Surrogate-model predictions for known or invented materials (not first-principles results):

| Compound | Symmetry | Functional | Remark | Result |
|---|---|---|---|---|
| Ga<sub>0.5625</sub>Al<sub>0.4375</sub>As/ZnS<sub>0.125</sub>Se<sub>0.5</sub>Te<sub>0.375</sub> heterojunction on a (001) In<sub>0.375</sub>Ga<sub>0.625</sub>As substrate | - | ML-HSE06 + spin-orbit coupling | this method failed a lab check | hole barrier from the first layer into the second 0.33 eV |
| Ta2TiCuRh2 | Amm2 | ML-DFT-r2SCAN | - | plasma frequency 3.38 eV |